Surrogate-model predictions

Calculations on Pt(100) [Fm-3m] on TiH2(101) [I4/mmm] with ML-predicted r2SCAN+rVV10 yield a work of separation W_sep of 4.27 J m⁻².
Calculations on Ti-terminated CaTiO3(010) covered by Sn(100) with ML-predicted r2SCAN+rVV10 (remark: this method failed a lab check: a work of adhesion's change between two substrates) yield a work of separation W_sep of 0.56 J m⁻².
With ML-predicted r2SCAN+rVV10, we obtain for VTc(111) [Pm-3m] on SiO2(100) [P43212] (remark: this method failed a lab check: work of separation) a work of separation W_sep of 3.34 J m⁻².
Calculations on TaAs(001) [I41md] on Ta3Al2C(100) [P4132] with ML-predicted r2SCAN+rVV10 yield a work of separation W_sep of 4.41 J m⁻².
Calculations on V2AlC(0001) [P63/mmc] on Ni2B(101) [I4/mcm] with ML-predicted r2SCAN+rVV10 yield a work of separation W_sep of 5.51 J m⁻².
With ML-predicted r2SCAN+rVV10, we obtain for Pd(111) [Fm-3m] on PtSe2(0001) [P-3m1] a work of separation W_sep of 1.8 J m⁻².
With ML-predicted r2SCAN+rVV10, we obtain for R-3m ScAlCO(01-12) on Fm-3m MgSe(100) a work of separation W_sep of 0.49 J m⁻².
Calculations on Y2C3(100) [I-43d] on LiPb(10-11) [R-3m] with ML-predicted r2SCAN+rVV10 yield a work of separation W_sep of 1.6 J m⁻².